Estimated by a model fitted to DFT

formula  method  remark  result
interface between Sr(111) and OsB$_{2}$(110) (ruthenium diboride structure)  surrogate r2SCAN+rVV10  this method has passed no lab check, and failed one on pairs that react  interface separation energy 2.16 J m⁻²
Lu(0001) deposited on V$_{8}$N(110)  surrogate r2SCAN+rVV10  -  work of separation per unit area 3.48 J m⁻²
CoAl(110) deposited on V(110)  surrogate r2SCAN+rVV10  -  work of separation per unit area 4.74 J m⁻²
P42/mnm MnF2(100) on P-31m CdAs2O6(10-10)  surrogate r2SCAN+rVV10  -  work of separation per unit area 0.78 J m⁻²